Neural-network predictions for materials that may not exist (not first-principles results)

| compound | space group | method | average electron effective mass [mₑ] |
|---|---|---|---|
| Ba4Mn3O10 | #139 | ML-r²SCAN+U | 0.6 |